Estimated by a model fitted to DFT

[ML-estimated r2SCAN+rVV10] V(110) on Ga-ended Ti2GaC(0001) (211 MAX structure) (remark: this method has passed no lab check, and failed one on pairs that react): work of separation = 4.05 J m-2